Output of a DFT surrogate (not simulated directly):

Within ML-r²SCAN+rVV10, Hf0.44Si0.37Al0.19O1.9 glass (remark: a learned potential made the glass) is found to have an elastic modulus of 107 GPa. Hf0.53Si0.18Zr0.19Al0.1O1.95 glass was studied in ML-r²SCAN+rVV10 (remark: a learned potential made the glass), where its elastic modulus equals 129 GPa. Within ML-r²SCAN+rVV10, Se0.89As0.11 glass (remark: a learned potential made the glass) is found to have an elastic modulus of 12.0 GPa. Ta0.6Sc0.26Hf0.14O2.17 glass was studied in ML-r²SCAN+rVV10 (remark: a learned potential made the glass), where its elastic modulus equals 110 GPa. La0.53Si0.47 glass (1.993 g/cm3) was studied in ML-r²SCAN+rVV10 (remark: a learned potential made the glass), where its elastic modulus equals 55 GPa. Within ML-r²SCAN+rVV10, Te0.53As0.29Ge0.18 glass (remark: a learned potential made the glass) is found to have an elastic modulus of 21.2 GPa. Within ML-r²SCAN+rVV10, amorphous Si92Te8 oxide (remark: a learned potential made the glass) is found to have an elastic modulus of 63 GPa. Within ML-r²SCAN+rVV10, Al0.58Ti0.3Si0.12O1.71 glass (remark: a learned potential made the glass) is found to have an elastic modulus of 133 GPa.